Estimates, from a fitted model

For each compound: ML-estimated formation enthalpy [eV/atom]; ML-estimated incompressibility [gigapascals]; ML-estimated shear modulus [GPa]
K$_2$H$_2$TeO$_5$: -1.51, 37.3, 19.2
HgK$_3$Br$_5$: -1.55, 13.2, 6.1
YbCsF$_4$: -3.87, 41.8, 22.1
PdHg$_3$Rb$_2$Cs$_6$Br$_{18}$: -1.36, 14.5, 6.7
MgH$_8$Br$_2$O$_4$: -1.25, 22.9, 11.6
Yb5Cu3: -0.20, 35.0, 14.0
NaPO$_2$F$_2$: -2.72, 20.6, 13.4
FeIn2F9: -2.65, 43.2, 30.6